ML-r²SCAN predicts that tetragonal Ir4O (space group I4/mmm) has an rms band velocity at the Fermi level of 5.31 ×10⁵ m/s.

ML-r²SCAN gives monoclinic HfZrC (space group C2/m) an rms band velocity at the Fermi level of 3.77 ×10⁵ m/s.

ML-r²SCAN gives rhombohedral MgZr3N4 (space group R-3m) an rms band velocity at the Fermi level of 7.11 ×10⁵ m/s.

ML-r²SCAN gives orthorhombic TaMg3W2Mo6 (space group Immm) an rms band velocity at the Fermi level of 4.27 ×10⁵ m/s.